Surrogate-model predictions

Q: What does ML-estimated r²SCAN+rVV10 give for NiAl(110) on a BaBiO3(111) substrate (remark: this method failed a lab check: work of separation)?
A: The work of separation W_sep is 2.9 J m-2.

Q: What does ML-estimated r²SCAN+rVV10 give for P63/mmc TaS2(0001) on R3m NiS(10-11)?
A: The work of separation W_sep is 0.5 J m-2.

Task: estimate the ML-estimated r²SCAN+rVV10 result for C2/m Nb2Se(001) on I4/m Ta4N5(100).
Answer: work of separation W_sep 1.7 J m-2

Q: What does ML-estimated r²SCAN+rVV10 give for P63/mmc Ti(0001) on P-3m1 HfSe2(0001) (remark: this method failed a lab check: work of separation)?
A: The work of separation W_sep is 1.8 J m-2.

Task: estimate the ML-estimated r²SCAN+rVV10 result for NiSi(111) on a TmMg(110) substrate.
Answer: work of separation W_sep 3.4 J m-2

Q: What does ML-estimated r²SCAN+rVV10 give for monoclinic Al2O3(100) on a BaHfN2(001) substrate?
A: The work of separation W_sep is 0.7 J m-2.

Task: estimate the ML-estimated r²SCAN+rVV10 result for Pnma Nb2C(100) on Fm-3m NaBr(100) (remark: this method failed a lab check: work of separation).
Answer: work of separation W_sep 0.7 J m-2

Task: estimate the ML-estimated r²SCAN+rVV10 result for Ga(010) on Al2O3(100) (β-gallia structure) (remark: this method failed a lab check: a work of adhesion's change between two substrates).
Answer: work of separation W_sep 0.3 J m-2